Predictions of a model fitted to DFT (not simulated directly)

| Compound | Space group | System | Theory | Remark | Trap depth E$_{c}$ − E$_{t}$ (0/-) [eV] |
|---|---|---|---|---|---|
| AlPSeZn | R3m, no. 160 | O on the Se site | ML-DFT-HSE06 | further charges may be stable | 0.4 |
| Ga5P3Se3 | Pmm2 | Co on Ga's site | ML-r2SCAN with HSE06 band edges | further charges may be stable | 1.3 |
| CCuNS | R3m, no. 160 | Br on the S site | ML-DFT-HSE06 | further charges may be stable | 2.3 |
| Ca4GeN4 | P-1 | N vacancy | ML-DD-RSH-CAM | further charges may be stable | 0.1 |
| Ag$_{3}$PS$_{4}$ | Pmn2$_{1}$, no. 31 | Ba on the Ag site | ML-r2SCAN with HSE06 band edges | further charges may be stable | 0.2 |
| Na3Al2BN4 | P-1 | B on N's site | ML-DFT-HSE06 | further charges may be stable | 1.3 |
| C$_{2}$N$_{2}$ | Pbca, no. 61 | B on the C site | ML-r2SCAN with HSE06 band edges | further charges may be stable | 3.5 |
| Ag$_{2}$O | Pn$\bar{3}$m, no. 224 | H interstitial defect | ML-DFT-HSE06 | further charges may be stable | 0.0 |
| O$_{6}$ScY$_{3}$ | Cmc2$_{1}$, no. 36 | Zn on the Sc site | ML-r2SCAN with HSE06 band edges | further charges may be stable | 4.2 |
| AgGa$_{4}$In$_{2}$Mn$_{2}$O$_{11}$ | I$\bar{4}$2m, no. 121 | N on the O site | ML-DFT-HSE06 | further charges may be stable | 0.9 |
| BaF$_{2}$GaO$_{3}$Y | P6$_{3}$/m, no. 176 | antisite O on the F sublattice | ML-DFT-HSE06 | further charges may be stable | 4.6 |
| GaP | F$\bar{4}$3m, no. 216 | P monovacancy | ML-r2SCAN with HSE06 band edges | further charges may be stable | 0.8 |
| Cu$_{2}$S$_{4}$TaTl | Ama2, no. 40 | antisite Cu on the Tl sublattice | ML-DFT-HSE06 | further charges may be stable | 0.4 |
| Cu$_{2}$HgS$_{4}$Si | Pmn2$_{1}$, no. 31 | Ru on the Si site | ML-DFT-HSE06 | further charges may be stable | 0.4 |
| Hf3ZrO8 | P1 | Al on Hf's site | ML-DD-RSH-CAM | further charges may be stable | 5.0 |
| ZnGeP2 | I-42d | Pt on Zn's site | ML-r2SCAN with HSE06 band edges | further charges may be stable | 0.8 |
| AcS$_{2}$Tl | P4/mmm, no. 123 | Tl monovacancy | ML-r2SCAN+rVV10 with HSE06 band edges | further charges may be stable | 1.8 |
| ZnAs2 | Pna21 | Li on Zn's site | ML-r2SCAN with HSE06 band edges | further charges may be stable | 1.6 |
| HfTiO4 | I41/a | Fe on Hf's site | ML-r2SCAN with HSE06 band edges | further charges may be stable | 4.1 |
| Al$_{5}$Bi$_{3}$O$_{12}$ | Ia$\bar{3}$d, no. 230 | Pd on the O site | ML-DFT-HSE06 | further charges may be stable | 2.1 |
| LuTmO2(O2) | Cm | N on O's site | ML-DFT-HSE06 | further charges may be stable; 4f levels left out | 3.3 |
| AlCu$_{2}$InTe$_{4}$ | I$\bar{4}$2m, no. 121 | Mg on the Al site | ML-r2SCAN+rVV10 with HSE06 band edges | further charges may be stable | 1.2 |
| BiScTe$_{3}$ | P2$_{1}$/m, no. 11 | Co on the Sc site | ML-r2SCAN+rVV10 with HSE06 band edges | further charges may be stable | 0.9 |
| ordered Hf$_{0.875}$Ti$_{0.125}$O$_{2}$ | P1, no. 1 | Cr on the Ti site | ML-DD-RSH-CAM | further charges may be stable | 2.9 |